Values estimated by a neural network for materials that may not exist (not simulated directly).

ML-r²SCAN with HSE06 band edges run on GeO₂ (Pbcn), neptunium atom occupying an oxygen lattice site (Np_{O}), in the growth environment that most promotes this defect (remark: further charges may be stable) finished: defect formation energy with EF halfway between the VBM and CBM = 4.46 eV
ML-r²SCAN with HSE06 band edges run on Sn₃SrSb₄Cl₄O₈ (P1), strontium vacancy defect (v_{Sr}), in the growth environment that most promotes this defect (remark: further charges may be stable) finished: defect formation energy with EF halfway between the VBM and CBM = 1.53 eV